Neural-network predictions for possibly hypothetical materials (not simulated directly).

[ML-r²SCAN+rVV10] Zn(0001) bonded to VN(001) (rock salt type) (remark: this method failed a lab check): interfacial cleavage energy = 1.05 J m⁻²
[ML-r²SCAN+rVV10] Li(110) bonded to V-ended VB₂(0001) (aluminium diboride type) (remark: this method failed a lab check): interfacial cleavage energy = 2.26 J m⁻²
[ML-r²SCAN+rVV10] Sn(100) on BN(0001) (layered boron nitride structure) (remark: this method failed a lab check): interfacial cleavage energy = 0.34 J m⁻²
[ML-r²SCAN+rVV10] Tl(0001) bonded to Pd₂Si(10−11) (Fe2P type) (remark: this method failed a lab check): interfacial cleavage energy = 1.56 J m⁻²
[ML-r²SCAN+rVV10] Rh(001) bonded to TaSi₂(10−11) (C40 type) (remark: this method failed a lab check): interfacial cleavage energy = 5.10 J m⁻²
[ML-r²SCAN+rVV10] NiAl(110) bonded to Ta₂C(01−11) (anti-CdI2 type) (remark: this method failed a lab check): interfacial cleavage energy = 3.32 J m⁻²
[ML-r²SCAN+rVV10] NiAl(110) bonded to V-ended V₃Si(111) (A15 type) (remark: this method failed a lab check): interfacial cleavage energy = 3.48 J m⁻²
[ML-r²SCAN+rVV10] Mg(0001) bonded to Y₂Si₂O₇(110) (thortveitite type) (remark: this method failed a lab check): interfacial cleavage energy = 0.69 J m⁻²
[ML-r²SCAN+rVV10] CuZn(110) bonded to Y-ended YB₂(11−21) (aluminium diboride type) (remark: this method failed a lab check): interfacial cleavage energy = 2.27 J m⁻²
[ML-r²SCAN+rVV10] Cu(111) bonded to TiO₂(001) (brookite structure) (remark: this method failed a lab check): interfacial cleavage energy = 0.97 J m⁻²
[ML-r²SCAN+rVV10] Al(001) bonded to YF₃(010) (β-YF3 type) (remark: this method failed a lab check): interfacial cleavage energy = 0.23 J m⁻²
[ML-r²SCAN+rVV10] Pd(001) bonded to CaSnO₃(001) (orthorhombic perovskite type) (remark: this method failed a lab check): interfacial cleavage energy = 1.64 J m⁻²